Machine-learning estimates, not calculations

Crystal; Theory; Remark; Ideal work of separation [J m-2]
CoSi(110) (P2_13) with a Ni3Si(111) (Pm-3m) overlayer; ML-r²SCAN+rVV10; -; 3.67
P63/mmc Mg(10-11) on Fd-3m PrMg2(100); ML-r²SCAN+rVV10; -; 1.63
PdCoO2(01-15) (R-3m) with a MnPd(110) (P4/mmm) overlayer; ML-r²SCAN+rVV10; -; 2.94
CaZrO3(100) (Pnma) with a Li2CN2(101) (I4/mmm) overlayer; ML-r²SCAN+rVV10; -; 0.81
Ca3VN3(010) (Cmcm) with a Bi4Se3(0001) (R-3m) overlayer; ML-r²SCAN+rVV10; this method failed a lab check: work of separation; 0.74
Ca3GeO(121) (Imma) with a ScVO4(101) (I4_1/amd) overlayer; ML-r²SCAN+rVV10; -; 1.84
Ta2C(01−11) with a Pd(111) overlayer; ML-r²SCAN+rVV10; this method has passed no lab check, and failed one on pairs that react; 4.31
ZrO2(001) (P4_2/nmc) with a Tc(10-11) (P6_3/mmc) overlayer; ML-r²SCAN+rVV10; this method failed a lab check: work of separation; 1.87
I41md TaP(101) on I4/mmm ZrAl3(001); ML-r²SCAN+rVV10; -; 2.81
TiSi2(010) (Fddd) with a ThSe(100) (Fm-3m) overlayer; ML-r²SCAN+rVV10; -; 1.79
Ga2AsP(100) (P-4m2) [zincblende (110)] with a MnTe(0001) (P6_3/mmc) overlayer; ML-r²SCAN+rVV10; -; 0.58
HoTl(110) (Pm-3m) with a ZrMo2(111) (Fd-3m) overlayer; ML-r²SCAN+rVV10; -; 3.33
Na3OCl(100) (Pm-3m) with a KGa3(112) (I-4m2) overlayer; ML-r²SCAN+rVV10; -; 0.87
ScPtSb(110) (F-43m) with an AlP(110) (F-43m) overlayer; ML-r²SCAN+rVV10; -; 1.33
PrCd(110) (Pm-3m) with a ScB12(110) (Fm-3m) overlayer; ML-r²SCAN+rVV10; -; 3.23
Fm-3m LaMg3(100) on F-43m BeSe(100); ML-r²SCAN+rVV10; this method failed a lab check: work of separation; 1.39